Predictions of a model fitted to DFT (not simulated directly):

When glassy Se₀.₅Ge₀.₃₇Sb₀.₀₈Ga₀.₀₅ is calculated with ML-r2SCAN+rVV10 (remark: a learned potential made the glass), the Young's modulus is 29.7 GPa.
When Rh₂V₂Mn₃O₁₁ (#100) is calculated with ML-r2SCAN+U, the shear modulus is 64 GPa.
When Nb₂SO₆ (#14) is calculated with ML-DFT-r2SCAN, the estimated band gap is 1.12 eV.
We ran ML-DFT-r2SCAN on the (112̄) surface of Cu₂ZnY₂GeS₇ (#1) (from the bulk band edges) and found that its ionization potential is 5.59 eV.